Neural-network predictions (not calculations).

Within ML-r2SCAN, LiAlP2O7 in #4 (absolute temperature 300 K) is found to have a four phonon percent of heat carrying phonons scattering of 11.9.
Ba7SrIn4Cu4S16 in #15 (absolute temperature 300 K) was studied in ML-r2SCAN, where its four phonon percent of heat carrying phonons scattering equals 13.4.
SrCa3Br8 in Pbcn (at 300 K) was studied in ML-r²SCAN+rVV10, where its four phonon percent of heat carrying phonons scattering equals 15.6.
GaAlCr2O6 in #146 (absolute temperature 300 K) was studied in ML-r²SCAN+U, where its four phonon percent of heat carrying phonons scattering equals 2.68.
Within ML-r2SCAN, Fr2Ra2Al3Cu4F24 in C2 (at 300 K) is found to have a four phonon percent of heat carrying phonons scattering of 12.0.
Ca2P2S6 in C2/m (at 300 K) was studied in ML-r²SCAN+rVV10, where its four phonon percent of heat carrying phonons scattering equals 9.5.
SbAsS4 in P21/c (at 300 K) was studied in ML-r2SCAN, where its four phonon percent of heat carrying phonons scattering equals 12.6.
Si7Te10 in #155 (absolute temperature 300 K) was studied in ML-r²SCAN+rVV10, where its four phonon percent of heat carrying phonons scattering equals 10.5.
Within ML-r2SCAN, Mg3AsN in #167 (absolute temperature 300 K) is found to have a four phonon percent of heat carrying phonons scattering of 11.4.
Within ML-r²SCAN+rVV10, YLaTe3 in #160 (absolute temperature 300 K) is found to have a four phonon percent of heat carrying phonons scattering of 8.7.
Within ML-r²SCAN+rVV10, Sr2C2S in #166 (absolute temperature 300 K) is found to have a four phonon percent of heat carrying phonons scattering of 16.9.
Na3Li12Mn7I3O32 in #2 (absolute temperature 300 K) was studied in ML-r2SCAN, where its four phonon percent of heat carrying phonons scattering equals 11.7.
CaTi2O4 in P63mc (at 300 K) was studied in ML-r²SCAN+U, where its four phonon percent of heat carrying phonons scattering equals 4.81.
Within ML-r²SCAN+rVV10, La3MnInS7 in P63 (at 300 K) is found to have a four phonon percent of heat carrying phonons scattering of 5.56.
Mg2YNbO6 in R3 (at 300 K) was studied in ML-r2SCAN, where its four phonon percent of heat carrying phonons scattering equals 3.69.
Within ML-r²SCAN+rVV10, Ca3AlBTe3S3 in #15 (absolute temperature 300 K) is found to have a four phonon percent of heat carrying phonons scattering of 11.8.
Cr4SnO8 in #9 (absolute temperature 300 K) was studied in ML-r2SCAN, where its four phonon percent of heat carrying phonons scattering equals 2.33.
Ti11IrO24 in #5 (absolute temperature 300 K) was studied in ML-r²SCAN+U, where its four phonon percent of heat carrying phonons scattering equals 11.3.
Within ML-r2SCAN, BiGa(BS3)2 in #5 (absolute temperature 300 K) is found to have a four phonon percent of heat carrying phonons scattering of 17.2.
Within ML-r²SCAN+rVV10, Ca3CdTe4 in #215 (absolute temperature 300 K) is found to have a four phonon percent of heat carrying phonons scattering of 18.8.
Sr3FeN3 in #63 (absolute temperature 300 K) was studied in ML-r2SCAN, where its four phonon percent of heat carrying phonons scattering equals 6.8.
Within ML-r2SCAN, Cd4CuS5 in #160 (absolute temperature 300 K) is found to have a four phonon percent of heat carrying phonons scattering of 28.4.
Within ML-r²SCAN+rVV10, BaOS2 in Pm (at 300 K) is found to have a four phonon percent of heat carrying phonons scattering of 14.2.